Learned estimates of DFT results (not calculations)

kesterite copper zinc tin sulphide, Sb at the Sn position (SbSn) | ML-r²SCAN with HSE06 band edges (remark: further charges may be stable) | transition level above valence band (+1/0): 0.66 eV
Zn3BeSeS3 in #1, Se on the Zn site (SeZn) | ML-DFT-HSE06 (remark: further charges may be stable) | transition level above valence band (+1/0): 0.89 eV
AlAcLi2S4 in #40, H at an interstitial site (H_i) | ML-r²SCAN with HSE06 band edges (remark: further charges may be stable) | transition level above valence band (+1/0): 2.31 eV
CuYBaSe3 in #63, Se-site vacancy (VSe) | ML-DD-RSH-CAM (remark: further charges may be stable) | transition level above valence band (+1/0): 1.66 eV
Ba4Mo3S7 in Fm-3m, Ba vacancy | ML-r²SCAN with HSE06 band edges (remark: further charges may be stable) | transition level above valence band (+1/0): 0.22 eV
SnPb4S5 in #139, S on the Pb site (SPb) | ML-DFT-HSE06 (remark: further charges may be stable) | transition level above valence band (+1/0): 0.01 eV
cadmium aluminum oxide (CdAl2O4) in #11, native Cd interstitial (Cd_i) | ML-DFT-HSE06 (remark: further charges may be stable) | transition level above valence band (+1/0): 4.07 eV
titanium(IV) oxide (TiO2) in #12, Co at the O position (CoO) | ML-DD-RSH-CAM (remark: further charges may be stable) | transition level above valence band (+1/0): 4.43 eV
HfCoS3 in #12, Sc at the Hf position (ScHf) | ML-DFT-HSE06 (remark: further charges may be stable) | transition level above valence band (+1/0): 0.14 eV
Ca5Si2N6 in #12, La at the Ca position (LaCa) | ML-r²SCAN with HSE06 band edges (remark: further charges may be stable) | transition level above valence band (+1/0): 3.24 eV
indium monophosphide (InP) in #216, O at the P position (OP) | ML-r²SCAN+rVV10 with HSE06 band edges (remark: further charges may be stable) | transition level above valence band (+1/0): 1.06 eV
half-Heusler RhZrSb, C at the Sb position (CSb) | ML-DFT-HSE06 (remark: further charges may be stable) | transition level above valence band (+1/0): 0.26 eV
Sr7ZrB6O18 in #148, Nb at the Zr position (NbZr) | ML-DFT-HSE06 (remark: further charges may be stable) | transition level above valence band (+1/0): 3.15 eV
BAl2N3 in Cm, Si on Al's site | ML-DFT-HSE06 (remark: further charges may be stable) | transition level above valence band (+1/0): 4.80 eV
Ga2O3 in C2/m, V on Ga's site | ML-DFT-HSE06 (remark: further charges may be stable) | transition level above valence band (+1/0): 2.29 eV
In2TiO5 in Pnma, N on O's site | ML-r²SCAN with HSE06 band edges (remark: further charges may be stable) | transition level above valence band (+1/0): 1.57 eV